Formula; Method; Unrelaxed work of separation [J/m²]
monolayer MoSi2N4 on Pb(100); ML-r2SCAN+rVV10; 0.3
Ru (10-11)/1L SnS2 junction; ML-r2SCAN+rVV10; 7.2
Au (110)/1L ZrSe2 junction; ML-r2SCAN+rVV10; 0.8
Ta (110)/1L ZrS3 junction; ML-r2SCAN+rVV10; 6.0
Fe (100)/1L Bi2Se3 junction; ML-r2SCAN+rVV10; 4.0
Ir (100)/1L BiOBr junction; ML-r2SCAN+rVV10; 0.7
monolayer Bi2Te3 on Cd(0001); ML-r2SCAN+rVV10; 0.5
Ru (11-20)/1L GeSe junction; ML-r2SCAN+rVV10; 5.0
monolayer arsenene on Au(100); ML-r2SCAN+rVV10; 1.0
TiSe2/1L MoSe2 junction; ML-r2SCAN+rVV10; 0.3
Ag (111)/1L GaSe junction; ML-r2SCAN+rVV10; 0.5
IrO2 (110)/1L α-In2Se3 (octahedral In down) junction; ML-r2SCAN+rVV10; 1.0
PdBi2/1L PtTe2 junction; ML-r2SCAN+rVV10; 0.5
PtTe/1L PtSe2 junction; ML-r2SCAN+rVV10; 0.4
Sn (101)/1L GeS junction; ML-r2SCAN+rVV10; 0.5
IrO2 (110)/1L HfSe2 junction; ML-r2SCAN+rVV10; 0.4
AuAl2 (111)/1L MoSSe (S side down) junction; ML-r2SCAN+rVV10; 0.8
monolayer MoSSe (Se side down) on Tl(0001); ML-r2SCAN+rVV10; 0.5
TiTe2/1L SnSe junction; ML-r2SCAN+rVV10; 0.4
monolayer phosphorene on As(01-12); ML-r2SCAN+rVV10; 0.4
Hf (0001)/1L MoSSe (Se side down) junction; ML-r2SCAN+rVV10; 2.1
WSi2 (110)/1L BiOI junction; ML-r2SCAN+rVV10; 0.6
monolayer h-BN on CoSi2(110); ML-r2SCAN+rVV10; 0.3
As (0001)/1L PtSe2 junction; ML-r2SCAN+rVV10; 0.3
monolayer WSSe (S side down) on Pd(111); ML-r2SCAN+rVV10; 1.3
monolayer phosphorene on Td-MoTe2; ML-r2SCAN+rVV10; 0.3
Au (110)/1L BiOBr junction; ML-r2SCAN+rVV10; 0.5
monolayer MoS2 on Nb(100); ML-r2SCAN+rVV10; 3.2
monolayer MoSe2 on Sc(0001); ML-r2SCAN+rVV10; 2.2
monolayer α-In2Se3 (tetrahedral In down) on Au(110); ML-r2SCAN+rVV10; 0.6
Ni (110)/1L PtS2 junction; ML-r2SCAN+rVV10; 2.3
IrO2 (110)/1L ZrS3 junction; ML-r2SCAN+rVV10; 0.8